Surrogate-model predictions

Calculations on the Cu interstitial immediately neighbouring interstitial N in diamond cubic Si in Fd-3m with ML-predicted HSE06 (remark: shallow levels aren't counted) yield a location of ε(+1/0) above the valence band edge of 0.14 eV.

Calculations on the C_Si-Si_i complex in SiGe, ordered as zinc blende (the real alloy is random) with ML-estimated HSE06 (remark: shallow levels aren't counted) yield a (+2/+1) level measured from the valence band maximum of 0.35 eV.

Calculations on magnesium on the indium site beside fluorine at a phosphorus site in zinc-blende InP with estimated HSE06 (remark: shallow levels aren't counted) yield a ε(+1/0) − E_V of 1.23 eV.

With ML-estimated HSE06, we obtain for Sc at a site normally held by Si and a single Be atom replacing Si side by side in β-Si3N4 (remark: shallow levels aren't counted) a ε(0/-1) referenced to the valence band edge of 0.87 eV.

With estimated HSE06, we obtain for the Ag_Zn substitutional defect and Se substituting for S on neighbouring sites in zinc-blende ZnS (remark: shallow levels aren't counted) a thermodynamic charge transition level (+1/0) from the valence band of 0.25 eV.

With estimated HSE06, we obtain for substitutional selenium on the nitrogen sublattice beside a phosphorus atom occupying a nitrogen site in wurtzite AlN (remark: shallow levels aren't counted) a +2/+1 charge-state transition energy above the VBM of 0.69 eV.

Calculations on Ag on Ce's site next to Ag on Ce's site in ceria (CeO2) in Fm-3m with ML-HSE06 (remark: shallow levels aren't counted) yield a ε(-2/-3) above the valence band maximum of 1.5 eV.

With estimated HSE06, we obtain for the 1NN complex of an interstitial O atom with Be occupying one B site in BN in F-43m (remark: shallow levels aren't counted) a -1/-3 level relative to the VBM of 5.01 eV.

With ML-hybrid DFT (HSE06), we obtain for the vanadium interstitial paired with aluminum on the carbon site in β-carborundum (remark: shallow levels aren't counted) a transition level above valence band (+2/+1) of 1.27 eV.

Calculations on a nearest-neighbor pair of interstitial F and substitutional S on the C sublattice in C in Fd-3m with ML-HSE06 (remark: shallow levels aren't counted) yield a location of ε(0/-1) above the valence band edge of 4.56 eV.

Calculations on the Be_Al-Mg_Al pair in α-Al2O3 with ML-predicted HSE06 (remark: shallow levels aren't counted) yield a +2/+1 thermodynamic level (from VBM) of 0.12 eV.

Calculations on Te at a site normally held by O in the first coordination shell of one Sn atom in place of a host Zn atom in wurtzite ZnO with ML-HSE06 (remark: shallow levels aren't counted) yield a +2/+1 thermodynamic level (from VBM) of 2.38 eV.

Calculations on a complex of As in place of one Hf atom and a Se atom occupying an O site in m-HfO2 with surrogate HSE06 (remark: shallow levels aren't counted) yield a +1/-1 level relative to the VBM of 3.43 eV.

With ML-estimated HSE06, we obtain for the Ti_La-F_i pair in hexagonal La2O3 (remark: shallow levels aren't counted) a +1/0 level, VBM-referenced of 0.83 eV.

With estimated HSE06, we obtain for Ge occupying one Zn site as a nearest neighbour of one P atom in place of a host Zn atom in zinc-blende ZnSe (remark: shallow levels aren't counted) a transition level above valence band (+1/-1) of 1.82 eV.

Calculations on As on O's site next to Cl on O's site in bixbyite In2O3 with estimated HSE06 (remark: shallow levels aren't counted) yield a transition level above valence band (+6/+4) of 0.89 eV.

With surrogate HSE06, we obtain for a vacancy of O next to interstitial Na in α-quartz SiO2 (remark: shallow levels aren't counted) a +1/0 thermodynamic level (from VBM) of 6.03 eV.

Calculations on the Be_Ge-O_Ge pair in α-quartz GeO2 in P3121 with surrogate HSE06 (remark: shallow levels aren't counted) yield a transition level above valence band (-2/-4) of 5.46 eV.

With estimated HSE06, we obtain for indium replacing a gallium atom paired with molybdenum at a gallium site in β-Ga2O3 (remark: shallow levels aren't counted) a transition level above valence band (+3/+2) of 1.31 eV.

With surrogate HSE06, we obtain for As on O's site next to interstitial H in wurtzite BeO in P63mc (remark: shallow levels aren't counted) a 0/-2 thermodynamic level (from VBM) of 6.99 eV.

With ML-estimated HSE06, we obtain for a complex of indium replacing a gallium atom and a Cl_i interstitial in wurtzite GaN (remark: shallow levels aren't counted) a +1/0 ionization level above the VBM of 2.3 eV.

Calculations on the nearest-neighbour pair of a single Li interstitial and an extra F atom between lattice sites in m-ZrO2 with ML-HSE06 (remark: shallow levels aren't counted) yield a transition level above valence band (+1/0) of 1.08 eV.

With ML-estimated HSE06, we obtain for Ge replacing a Cd atom paired with an extra, interstitial Be atom in zinc-blende CdTe (remark: shallow levels aren't counted) a transition level above valence band (+2/0) of 1.41 eV.

With estimated HSE06, we obtain for F occupying one N site immediately neighbouring one Mn atom in an interstitial position in Si2N2O in Cmc21 (remark: shallow levels aren't counted) a +2/+1 charge-state transition energy above the VBM of 1.79 eV.